CsBiSe2 (R-3m) by ML-r²SCAN and r²SCAN+rVV10 => index of refraction (n) 2.9
Hf21Ti3Zn8Ru32 (No. 12) by ML-r²SCAN => R at λ = 633 nm 51 %
CuCrF8 (P-1) by ML-r²SCAN+U => energy separation to the next conduction band of the same spin 0.1 eV
Nb2CSeS (No. 20) by ML-r²SCAN+rVV10 => R at λ = 550 nm 38 %